Surrogate-model predictions

{"formula": "rutile GeO2", "case": "Cu at an interstitial site directly beside As at a site normally held by Ge", "xc": "surrogate HSE06", "binding energy (positive if they attract) (As_Ge(-1) + Cu_i(+1) → As_Ge–Cu_i(0)) [eV]": 1.21}
{"formula": "diamond cubic silicon", "sg": "Fd-3m", "case": "pair made of a vanadium interstitial defect and substitutional Sn", "xc": "estimated HSE", "remark": "shallow levels aren't counted", "E(+/0) - E_VBM [eV]": 1.02}